Estimated by a model fitted to DFT

Compound  Functional  Ideal work of separation (W$_{sep}$) [J m-2]
Immm K2PtS2(001) on P42/nmc ZrO2(100)  ML-predicted r²SCAN+rVV10  0.5
Rb$_{2}$Se$_{3}$(110) [Cmc2$_{1}$] with an AgScSe$_{2}$(10-10) [P-3m1] overlayer  ML-predicted r²SCAN+rVV10  0.5